<!-- Sr3Mg2Te5 ML-estimated hardness H: 2.59 gigapascals -->

Property summary for BaGa₂Pt₂: ML-estimated room-temperature thermal conductivity, 21.9 W/(m K).

As for NaGe₃BO₈, its ML-estimated bulk modulus is 87 gigapascals.

For the model, Ti₃Si₀.₂₉Ge₀.₇₁C₂ gets an ML-estimated linear thermal expansion coefficient of 6.8 10⁻⁶/K.

Per our discussion, C₄Cl₂InS₃ (No. 14) has an ML-estimated band-gap energy of 2.29 eV.

The ML-estimated fundamental band gap associated with CuSF is 2.03 electron volts.

Bear in mind that SrGaGeH has an ML-estimated highest phonon frequency of 1129 cm⁻¹.

Datasheet — TbOI
ML-estimated elastic stiffness constant C44 ........ 12.8 GPa